Machine-learning estimates (not simulated directly)

Task: estimate the ML-r²SCAN with HSE06 band edges result for In vacancy in YInGa2SiS7 (space group C2/c) (in the growth that favours it most) (remark: further charges may be stable).
Answer: energy of defect formation with the Fermi level at the gap centre 0.06 eV